Estimated by a model fitted to DFT

{"formula": "rutile SnO2", "case": "vacancy-Ti pair (Va(Sn)–Ti(Sn))", "xc": "surrogate HSE06", "E_bind (positive = bound) for Ti(Sn)^× + Va(Sn)′′′′ ⇌ (Ti(Sn)-Va(Sn))′′′′ [eV]": 0.93}
{"formula": "zinc blende SiC", "case": "Fe-vacancy pair (Fe(i)–Va(Si))", "xc": "ML-HSE06", "E_bind (positive = bound) for Va(Si)′ + Fe(i)^• ⇌ (Va(Si)-Fe(i))^× [eV]": 3.44}
{"formula": "SnO", "sg": "P4/nmm", "case": "Mo migration by the interstitial mechanism, tetragonal, charge +1", "xc": "estimated r2SCAN", "migration barrier [eV]": 0.9}
{"formula": "cuprite (Cu2O)", "case": "Cr-vacancy pair (Cr(i)–Va(O))", "xc": "estimated HSE06", "E_bind (positive = bound) for Va(O)^× + Cr(i)^•• ⇌ (Va(O)-Cr(i))^•• [eV]": 0.54}
{"formula": "monoclinic HfO2", "sg": "P21/c", "case": "Se on O's site next to a vacancy of Hf", "xc": "surrogate HSE06", "remark": "shallow levels aren't counted", "ε(0/2-) − E_v [eV]": 2.63}
{"formula": "wurtzite AlN", "sg": "P6_3mc", "case": "Si-Mn pair (Si(N)–Mn(Al))", "xc": "ML-predicted HSE06", "E_bind (positive = bound) for Mn(Al)^• + Si(N)^•• ⇌ (Mn(Al)-Si(N))^••• [eV]": 1.91}
{"formula": "hexagonal La2O3", "sg": "P-3m1", "case": "Sr-Sn pair (Sr(La)–Sn(La))", "xc": "estimated HSE06", "remark": "shallow levels aren't counted", "ε(0/2-) − E_v [eV]": 3.72}
{"formula": "wurtzite GaN", "case": "Ga-O pair (Ga(i)–O(N))", "xc": "estimated HSE06", "E_bind (positive = bound) for neutral pair from neutral constituents [eV]": 0.82}
{"formula": "monoclinic ZrO2", "sg": "P21/c", "case": "interstitial Be next to interstitial O", "xc": "surrogate HSE06", "E_bind (positive = bound) for Be(i)^× + O(i)′′ ⇌ (Be(i)-O(i))′′ [eV]": 0.38}
{"formula": "beta-Si3N4", "case": "K-I pair (K(Si)–I(N))", "xc": "ML-estimated HSE06", "E_bind (positive = bound) for neutral pair from neutral constituents [eV]": 7.19}
{"formula": "Ga2O3", "sg": "C2/m", "case": "Sc migration by the interstitial mechanism, β-phase, charge +3", "xc": "surrogate r2SCAN", "migration barrier [eV]": 0.85}
{"formula": "diamond cubic Si", "case": "Li-Cl pair (Li(i)–Cl(i))", "xc": "estimated HSE06", "E_bind (positive = bound) for Cl(i)^× + Li(i)^• + e⁻ ⇌ (Cl(i)-Li(i))^× [eV]": 0.68}